Mn$_3$W(VS$_4$)$_6$ (R3, rhombohedral)
functional: ML-r²SCAN+U
elastic stiffness C33: 55 GPa

Hf3In2Sb3O14 (C2/m)
functional: ML-r²SCAN+U
elastic stiffness C33: 238 GPa

Y$_3$Rh (Pnma, orthorhombic)
functional: ML-DFT-r2SCAN
elastic stiffness C33: 85 GPa

Ba$_3$In$_2$ (Cmcm, orthorhombic)
functional: ML-DFT-r2SCAN
elastic stiffness C33: 31 GPa

ZnY$_4$O$_7$ (C2/c, monoclinic)
functional: ML-DFT-r2SCAN
elastic stiffness C33: 221 GPa

La4Ti2Ga3Ni4B3Ir4 (P-4m2)
functional: ML-DFT-r2SCAN
elastic stiffness C33: 196 GPa

BaSr2Zr14Ga21Au16 (Cm)
functional: ML-DFT-r2SCAN
elastic stiffness C33: 168 GPa

BaZnSnBi$_9$Pd$_6$ (P3$_1$21, trigonal)
functional: ML-DFT-r2SCAN
elastic stiffness C33: 97 GPa

HoCr$_6$Ge$_6$ (Amm2, orthorhombic)
functional: ML-DFT-r2SCAN
elastic stiffness C33: 193 GPa

Ni$_8$In$_2$Se (P4/mmm, tetragonal)
functional: ML-DFT-r2SCAN
elastic stiffness C33: 223 GPa

Y$_4$Pd$_5$Cu (P4/mmm, tetragonal)
functional: ML-DFT-r2SCAN
elastic stiffness C33: 147 GPa

Ca2HfZrO6 (P4/mmm)
functional: ML-DFT-r2SCAN
elastic stiffness C33: 304 GPa

Ti$_6$N (P-31m, trigonal)
functional: ML-DFT-r2SCAN
elastic stiffness C33: 262 GPa

SmBi4Mo2S8 (P4/nmm)
functional: ML-DFT-r2SCAN
elastic stiffness C33: 105 GPa

La$_2$Ni$_3$ZnP$_4$ (P-4m2, tetragonal)
functional: ML-DFT-r2SCAN
elastic stiffness C33: 192 GPa

Bi$_2$Te$_2$S (P2$_1$/m, monoclinic)
functional: ML-r²SCAN+rVV10
elastic stiffness C33: 47 GPa

Si$_2$Sb$_2$Te (P2$_1$/c, monoclinic)
functional: ML-r²SCAN+rVV10
elastic stiffness C33: 54 GPa

Ti$_2$Ta$_2$Al (I4/mmm, tetragonal)
functional: ML-DFT-r2SCAN
elastic stiffness C33: 195 GPa

Ba$_7$Zr(BO$_3$)$_6$ (R-3, rhombohedral)
functional: ML-DFT-r2SCAN
elastic stiffness C33: 118 GPa

Ho$_3$InO (P6$_3$/mmc, hexagonal)
functional: ML-DFT-r2SCAN
elastic stiffness C33: 149 GPa

ZrTiZn$_4$Co$_8$Sn$_2$ (P4/nmm, tetragonal)
functional: ML-DFT-r2SCAN
elastic stiffness C33: 208 GPa

U$_2$MoGa (P4/mmm, tetragonal)
functional: ML-DFT-r2SCAN
elastic stiffness C33: 194 GPa

K$_4$AuICl$_2$ (P2/m, monoclinic)
functional: ML-r²SCAN+rVV10
elastic stiffness C33: 26 GPa

Ga$_4$CuSn$_9$Pd (P4mm, tetragonal)
functional: ML-DFT-r2SCAN
elastic stiffness C33: 86 GPa